Source of all values: a machine-learned model estimating the named method's output, not calculations or measurements. Some random noise has been added.

Estimated work of separation (relaxed, with the impurity staying on whichever surface gives the lower energy) for the CuZn (110)/wurtzite-type GaN (10-10) interface with 0.62 ML of fluorine (remark: this method failed its lab check) (surrogate r²SCAN+rVV10): 1.76 J/m².
With exchange and correlation described by surrogate r2SCAN meta-GGA, the work of separation (relaxed, with the impurity staying on whichever surface gives the lower energy) for β-YF3-type YF3 (111) covered first with 11.8 atoms/nm² of chlorine and then with Au (001) (remark: not checked against measurements) is 0.0 J/m².
Estimated relaxed work of separation (impurity left on the energetically preferred surface) for the Cu (001)/rock salt-type VN (110) interface with titanium at a dose of 2.8e14 cm^-2 (remark: this method has passed no lab check, and failed one on pairs that react) (surrogate r²SCAN+rVV10): about 3.0 J/m².
Turning to Cu (001) on pseudobrookite-type Ta3N5 (110) with boron at 0.59 monolayer coverage where the two meet (remark: this method failed its lab check), the surrogate r²SCAN+rVV10 film-substrate work of separation (including relaxation, with the impurity remaining on the surface where it is more stable) amounts to 1.7 J/m².
Within surrogate r2SCAN meta-GGA, the relaxed interfacial work of separation for ZrO2 (110) (polar orthorhombic hafnia type) coated with Sn (100), with phosphorus at a coverage of 0.92 ML at the boundary (remark: not checked against measurements) comes to about 0.38 J/m².
This section concerns the Pt (001)/rutile-type IrO2 (100) junction incorporating chlorine at 13.0 atoms per nm² (remark: not checked against measurements), whose relaxed work of separation (impurity left on the energetically preferred surface) in surrogate r2SCAN meta-GGA is about 1.39 J/m².
In the case of the In (101)/aluminium diboride-type MgB2 (10-11) junction incorporating sulfur at 0.43 monolayer coverage (remark: not checked against measurements), the relaxed separation energy per unit area from surrogate r2SCAN meta-GGA is 0.7 J/m².
Surrogate r2SCAN meta-GGA predicts the relaxed interfacial work of separation for ZrO2 (110) (polar orthorhombic hafnia type) coated with W (110), with a sheet density of 8.1e14 chlorine atoms per cm² at the boundary (remark: not checked against measurements) to be about 0.1 J/m².
We consider Li (110) bonded to Nb-ended aluminium diboride-type NbB2 (0001) with 14.4 atoms of carbon per square nanometre in between (remark: not checked against measurements), for which the surrogate r2SCAN meta-GGA relaxed work of adhesion is 3.0 J/m².
Note that the surrogate r²SCAN+rVV10 relaxed separation work (lower of the values for leaving the impurity on the film or on the substrate) for an overlayer of Cr (110) on MnP-type NiGe (210) with 1.3e15 atoms/cm² of chlorine at the buried interface (remark: this method has passed no lab check, and failed one on pairs that react) is 0.9 J/m².
For reference, the surrogate r²SCAN+rVV10 relaxed work of adhesion for W (110) on rock salt-type TiN (001) with 1.2e15 titanium atoms per square centimetre between them (remark: this method has passed no lab check, and failed one on pairs that react) is 3.6 J/m².
The surrogate r²SCAN+rVV10 prediction for the relaxed film-substrate work of separation of the Mo (110)/rock salt-type NbC (001) junction incorporating 8.0 nitrogen atoms per square nanometre (remark: this method has passed no lab check, and failed one on pairs that react) is 1.9 J/m².
The surrogate r²SCAN+rVV10 value of the work of separation (relaxed separated slabs minus the joined interface, per unit area, with the impurity on its preferred side) for Ir (111) on ruthenium diboride-type OsB2 (110) with boron at an areal density of 6.0 nm^-2 trapped beneath the film (remark: this method has passed no lab check, and failed one on pairs that react) is 3.38 J/m².
The impurity-modified work of separation for the Bi (0001)-on-monoclinic tungsten trioxide-type WO3 (-101) interface carrying carbon at an areal density of 9.7 nm^-2 (remark: this method failed a lab check: a work of adhesion's change between two substrates), according to surrogate r²SCAN+rVV10, is 0.5 J/m².
